Machine-learning estimates, not calculations

Crystal & System & Functional & Remark & Result \\
\hline
monoclinic hafnium dioxide & pair made of rhenium substituting for hafnium and the copper interstitial (Re_Hf–Cu_i) & ML-hybrid DFT (HSE06) & shallow levels aren't counted & (-2/-3) triple acceptor level above the valence band 5.41 eV \\
4H-carborundum & diffusion of the Cr_Si-V_Si complex, +1 charge state & ML-DFT (r2SCAN) & - & migration barrier 5.38 eV \\